Machine-learning estimates, not calculations

film of CoSn(10-10) on TaSi<sub>2</sub>(10-11) / estimated r²SCAN+rVV10 / W<sub>sep</sub>: 3.1 J m-2